Estimated by a model fitted to DFT

[ML-predicted r²SCAN+rVV10] F-43m YPtSb(110) on F-43m BeS(110): work of separation = 0.87 J/m²
[ML-predicted r²SCAN+rVV10] cubic Fe(110) deposited on α-CdP₂(110) (remark: this method failed a lab check: work of separation): work of separation = 2.42 J/m²
[ML-predicted r²SCAN+rVV10] cubic LaS(100) deposited on tetragonal Cu₂ZnSiTe₄(001) (remark: this method failed a lab check: work of separation): work of separation = 1.08 J/m²
[ML-predicted r²SCAN+rVV10] fcc Au(111) deposited on perovskite YScO₃(001) (remark: this method failed a lab check: work of separation): work of separation = 1.09 J/m²
[ML-predicted r²SCAN+rVV10] P63/mmc InGaO3(0001) on P-3m1 Pr2O3(0001): work of separation = 1.37 J/m²
[ML-predicted r²SCAN+rVV10] orthorhombic IrSi(101) deposited on fcc Al(111): work of separation = 2.71 J/m²
[ML-predicted r²SCAN+rVV10] ScB₂(101̄1)/Tl(0001) interface (remark: this method has passed no lab check, and failed one on pairs that react): work of separation = 1.45 J/m²
[ML-predicted r²SCAN+rVV10] cubic TiN(100) deposited on orthorhombic BaZnF₄(110) (remark: this method failed a lab check: work of separation): work of separation = 0.95 J/m²
[ML-predicted r²SCAN+rVV10] cubic YH₂(111) deposited on orthorhombic Pd₃B(001): work of separation = 2.3 J/m²
[ML-predicted r²SCAN+rVV10] antifluorite Mg₂Si(110) deposited on orthorhombic LaGaO₃(100): work of separation = 1.64 J/m²
[ML-predicted r²SCAN+rVV10] rhombohedral Ba₂BiSbO₆(101̄4) deposited on cubic NaBr(110): work of separation = 0.61 J/m²
[ML-predicted r²SCAN+rVV10] monoclinic Pt₃Si(111̄) deposited on tetragonal Ti₂N(110): work of separation = 5.44 J/m²
[ML-predicted r²SCAN+rVV10] C15 YPt₂(111) deposited on monoclinic ZnSiO₃(100) (remark: this method failed a lab check: work of separation): work of separation = 3.32 J/m²
[ML-predicted r²SCAN+rVV10] tetragonal VNi₃(001) deposited on monoclinic TaSe₃(001): work of separation = 2.17 J/m²
[ML-predicted r²SCAN+rVV10] Pm-3m CuAu3(110) on Fm-3m Co2MnGa(110): work of separation = 3.22 J/m²
[ML-predicted r²SCAN+rVV10] Im-3m Fe(100) on Fm-3m LaN(100) (remark: this method failed a lab check: work of separation): work of separation = 1.52 J/m²
[ML-predicted r²SCAN+rVV10] oP₁₀-CrB₄(001) deposited on rhombohedral Bi(0001): work of separation = 1.3 J/m²
[ML-predicted r²SCAN+rVV10] hexagonal Re(0001) deposited on cubic BaF₂(111) (remark: this method failed a lab check: work of separation): work of separation = 0.69 J/m²
[ML-predicted r²SCAN+rVV10] tetragonal BaHI(001) deposited on monoclinic TiS₃(101̄): work of separation = 0.24 J/m²
[ML-predicted r²SCAN+rVV10] cubic CoAl(100) deposited on orthorhombic Pd₂B(010): work of separation = 4.38 J/m²
[ML-predicted r²SCAN+rVV10] cubic CoSi₂(110) deposited on orthorhombic Cr₃C₂(001): work of separation = 4.19 J/m²
[ML-predicted r²SCAN+rVV10] δ-ZnCl₂(010) deposited on orthorhombic FeP₂(101): work of separation = 0.74 J/m²
[ML-predicted r²SCAN+rVV10] tetragonal MgF₂(101) deposited on monoclinic HfSe₃(001): work of separation = 0.26 J/m²
[ML-predicted r²SCAN+rVV10] cubic TaN(100) deposited on hexagonal MnSb(101̄1): work of separation = 1.89 J/m²
[ML-predicted r²SCAN+rVV10] rhombohedral Sb(0001) deposited on WC-type ZrTe(112̄0): work of separation = 0.86 J/m²
[ML-predicted r²SCAN+rVV10] CaZrO₃(001)/Ni(001) interface (remark: this method failed a lab check: a work of adhesion's change between two substrates): work of separation = 1.68 J/m²
[ML-predicted r²SCAN+rVV10] cubic InP(110) deposited on trigonal Sm₂O₂S(011̄1): work of separation = 0.5 J/m²
[ML-predicted r²SCAN+rVV10] Im-3m Nb(110) on R-3m RbLuSe2(10-14) (remark: this method failed a lab check: work of separation): work of separation = 1.05 J/m²
[ML-predicted r²SCAN+rVV10] Pa-3 PdAs2(111) on P6/mmm TiB2(10-11): work of separation = 2.49 J/m²
[ML-predicted r²SCAN+rVV10] β′-TaRu(110) deposited on hexagonal Sr(0001): work of separation = 2.13 J/m²
[ML-predicted r²SCAN+rVV10] orthorhombic Pb₃O₄(110) deposited on monoclinic Zn₂V₂O₇(021): work of separation = 0.38 J/m²
[ML-predicted r²SCAN+rVV10] monoclinic TaS₃(102̄) deposited on cubic TiC(100): work of separation = 0.51 J/m²